Estimated by a model fitted to DFT

ML-estimated r2SCAN+rVV10 predicts that a film of C40 NbGe2(0001) on tetragonal FeGa3(111) (remark: this method failed a lab check: work of separation) has an ideal work of separation of 2.4 J/m^2.
ML-estimated r2SCAN+rVV10 gives a film of B2 TbMg(100) on marcasite-type NiSb2(010) an ideal work of separation of 2.8 J/m^2.
ML-estimated r2SCAN+rVV10 gives the interface between Cd(0001) and HfSi2(111) (C49 structure) (remark: this method has passed no lab check, and failed one on pairs that react) an ideal work of separation of 1.3 J/m^2.
ML-estimated r2SCAN+rVV10 gives a film of fcc Al(100) on TaN(10-11) (P-6m2) an ideal work of separation of 3.6 J/m^2.